Learned estimates of DFT results for known or invented materials (not simulated directly).

Crystal; Space group; Theory; Unscreened Drude ħω_p [eV]
Al2Co2Mn2NiPd; P-4m2; ML-DFT (r2SCAN); 5.32
AlLi2Mg; Fm-3m; ML-DFT (r2SCAN); 6.74
Ge3La2Sc15Y10; Cm; ML-DFT (r2SCAN); 1.29
Cu6IrPdSc4Y4; P4/mmm; ML-DFT (r2SCAN); 4.18